{"compound": "CrGaMgO4(0 1 3) surface", "space_group": "Imma, No. 74", "system": "from the bulk band edges", "method": "ML-r2SCAN+U", "ionization potential [eV]": 6.0}
{"compound": "copper(001) on top of lanthanum oxychloride (001) (matlockite structure)", "method": "ML-r2SCAN+rVV10", "remark": "this method failed a lab check", "interfacial cleavage energy [J/m²]": 0.5}
{"compound": "Ba2CrNbTe6", "space_group": "C2/m", "system": "Te migration by the vacancy mechanism, charge: -2, path: the easiest", "method": "ML-r2SCAN on a learned potential's paths", "activation barrier for hopping [eV]": 0.8}
{"compound": "Ta0.8Mg0.2O2.2/4H-SiC stack", "method": "ML-r2SCAN with hybrid band edges", "remark": "a learned potential made the glass; this method failed a lab check", "electron barrier height [eV]": 0.4}
{"compound": "Immm CsO(011) on P3121 Se(10-10)", "method": "ML-r2SCAN+rVV10 with HSE06 band edges", "barrier height for holes going from CsO to Se [eV]": 0.4}
{"compound": "nickel dichromate", "space_group": "P63/m, No. 176", "method": "ML-r2SCAN+U", "electron effective mass m* [m0]": 6}
{"compound": "NbTe5", "space_group": "Cmcm, No. 63", "method": "ML-HSE", "predicted band-gap energy [eV]": 0.0}
{"compound": "RuRhBa4O8", "space_group": "Cmmm, No. 65", "method": "ML-r2SCAN+U and HSE06", "high-frequency dielectric constant ε_∞": 5.3}